Surrogate-model predictions for known or invented materials

We ran ML-r2SCAN with hybrid band edges on amorphous B0.8P0.2O1.7 on 4H-SiC (remark: a learned potential made the glass; this method failed a lab check) and found that its conduction band discontinuity (insulator minus the semiconductor) is 4.18 eV.
When a-Ba2Y2O5 in contact with Ga2AsSb is calculated with ML-r2SCAN with hybrid band edges (remark: a learned potential made the glass; this method failed a lab check), the conduction band discontinuity (insulator minus the semiconductor) is 1.90 eV.
We ran ML-r2SCAN with hybrid band edges on a-Ga2O3 in contact with Ge7Sn (remark: a learned potential made the glass; this method failed a lab check) and found that its conduction band discontinuity (insulator minus the semiconductor) is 0.68 eV.
We ran ML-r2SCAN with hybrid band edges on a-InN in contact with 4H-SiC (remark: a learned potential made the glass; this method failed a lab check) and found that its conduction band discontinuity (insulator minus the semiconductor) is -1.85 eV.